{"compound": "Ir3RhSr2Ge4", "space_group": "P-4m2", "method": "ML-r2SCAN", "ħω_p [eV]": 3.81}
{"compound": "Pt3Nb13", "space_group": "Amm2", "method": "ML-r2SCAN", "ħω_p [eV]": 3.83}
{"compound": "NbTi2P2", "space_group": "P4/mbm", "method": "ML-r2SCAN", "ħω_p [eV]": 3.85}
{"compound": "In2Au4Cu3", "space_group": "C2/m", "method": "ML-r2SCAN", "ħω_p [eV]": 7.75}
{"compound": "CsPt4InSn4", "space_group": "P-6m2", "method": "ML-r2SCAN+rVV10", "ħω_p [eV]": 4.54}
{"compound": "Rh5AuSc2B2", "space_group": "P4/mbm", "method": "ML-r2SCAN", "ħω_p [eV]": 3.28}
{"compound": "SnNb4N2", "space_group": "P-31m", "method": "ML-r2SCAN", "ħω_p [eV]": 3.88}
{"compound": "PbPdCe", "space_group": "P-62m", "method": "ML-r2SCAN", "ħω_p [eV]": 1.90}